Crystal	Space group	Case	Functional	Ionisation energy [eV]
BaPtS (110)	No. 198	-	ML-r2SCAN meta-GGA	2.46
Sc₂C₅O₁₃ (001)	No. 2	-	ML-r²SCAN+D4	8.09
Al2Si3N6	Cm	(20-1) surface	ML-r2SCAN meta-GGA	6.04
SrHfN₂ (001)	No. 129	-	ML-DFT (PBEsol)	2.58
Fe3InN4	P-4m2	(114) surface	ML-r2SCAN meta-GGA	4.52
C₄H₂KN₃O (100)	No. 14	-	ML-r²SCAN+rVV10	5.72
Ba2Sn	Pnma	(001) surface	ML-r²SCAN+rVV10	2.16
Li3Sc3TiSe8	R-3m	(01-12) surface	ML-r2SCAN meta-GGA	5.77
MnScGaO₄ (101)	No. 62	-	ML-r2SCAN meta-GGA	4.20
Cu₆VNbTe₈ (110)	No. 115	-	ML-r2SCAN meta-GGA	4.50
V₂OF₉ (101)	No. 2	-	ML-r2SCAN meta-GGA	9.33
Bi₂CoFeO₆ (010)	No. 8	-	ML-r2SCAN meta-GGA	5.73
KScP2S6	P21	(100) surface	ML-r²SCAN+rVV10	5.96
CsFe₂Te₂ (010)	No. 65	-	ML-r²SCAN+rVV10	1.78
CsSrBr₃ (10-10)	No. 152	-	ML-r²SCAN+rVV10	6.40
AuCrSe₄ (20-1)	No. 10	-	ML-r²SCAN+rVV10	5.39
RbNaSn₂O₃ (0001)	No. 166	-	ML-r2SCAN meta-GGA	2.77
Ge7SiO16	Fmmm	(113) surface	ML-r2SCAN meta-GGA	7.99
CsSr₂UO₅ (114)	No. 71	-	ML-r2SCAN meta-GGA	2.17
K4Mn3O8	R32	(01-12) surface	ML-r²SCAN+U	3.48
KGeTaO₅ (110)	No. 2	-	ML-r²SCAN+rVV10	6.29
In5Ga3Ti3O18	P-1	(122) surface	ML-r2SCAN meta-GGA	6.96
Au₂(MnO₃)₂(MnO₄)	No. 36	(100) slab	ML-r²SCAN+rVV10	7.35
AsO₂ (100)	No. 11	-	ML-r²SCAN+rVV10	7.48
KLaO₂ (100)	No. 33	-	ML-r2SCAN meta-GGA	3.15
CaLaAsTe (221)	No. 131	-	ML-r²SCAN+rVV10	4.18
Yb₃ZrZnI₆Br₉ (100)	No. 5	-	ML-r²SCAN+rVV10	6.78
Pb₂HgS₂I₂ (11-1)	No. 12	-	ML-r²SCAN+rVV10	5.93
SrSn₂O₅ (100)	No. 62	-	ML-r2SCAN meta-GGA	5.32
MgSeO₃ (101)	No. 62	-	ML-r²SCAN+rVV10	6.54
BaBi₂Ta₂O₉ (112)	No. 139	-	ML-r2SCAN meta-GGA	6.43
CdPtS2(SH)2	C2/c	(100) surface	ML-r²SCAN+rVV10	5.55